## P16H16O5 [P2_1, monoclinic]
ML-r²SCAN+rVV10 results
hole mass: 5.5 m_e